compound  symmetry  theory  color coordinate L*
Ce2Ag5Pd3Pt intermetallic  Ibam  ML-r²SCAN  77.7
Sr2BiPtO6 (strontium bismuth platinum oxide)  Fm-3m  ML-r²SCAN  53.3
Ca8Mg2Ni  C2/m  ML-r²SCAN  85.1
Ba2Pd2Pt intermetallic  R-3m  ML-r2SCAN+rVV10  69.7
Zr4PtAu  P4/mcc  ML-r²SCAN  81.3
Nb6HgAl intermetallic  R-3  ML-r²SCAN  81.6
Y3Si4 (yttrium silicide)  Immm  ML-r²SCAN  75.2
SrCaRuSi2  I-4m2  ML-r²SCAN  72.6